Surrogate-model predictions

Crystal & Theory & Remark & Work of separation [J/m²] \\
\hline
Ca(001) on HfSi2(111) (C49 structure) & surrogate r2SCAN+rVV10 & this method has passed no lab check, and failed one on pairs that react & 2.3 \\